Properties predicted by machine learning for real and hypothetical materials (not first-principles results):

Within ML-r2SCAN+U and PBEsol+U, Ga4Fe2GeS10 (Cm, #8) is found to have a static permittivity of 12.5.

NiPt6Sn (P4/mmm) was studied in ML-DFT-r2SCAN, where its energy of formation equals -0.20 eV per atom.

Within ML-HSE06 with spin–orbit coupling, Al0.5625Ga0.4375As0.8125P0.1875/ZnS0.25Se0.625Te0.125 on GaAs(110) (remark: this method failed a lab check) is found to have an electron barrier from the first layer into the second of -0.29 eV.

Within ML-DFT-r2SCAN, ZnMoIr2 (F-43m, #216) is found to have a mean linear thermal expansion at 300 K of 7.8 ppm/K.

Within ML-DFT-r2SCAN, Y6P2GaSe3 (C2/m) is found to have a shear modulus of 51 GPa.

Within ML-HSE06 with spin–orbit coupling, the junction between In0.1875Ga0.8125As0.625P0.375 and InxGa1−xP (x = 0.6875) grown on GaAs(001) (remark: this method failed a lab check) is found to have a hole barrier from the first layer into the second of 0.26 eV.

Within ML-DFT-r2SCAN, KNa2PO4 (P-421c) (at 300 K) is found to have an isotopically pure lattice thermal conductivity of 1.33 W/(m K).

Within ML-DFT-r2SCAN, Ca4MgSi2N6 (Fddd) is found to have a shear modulus of 55 GPa.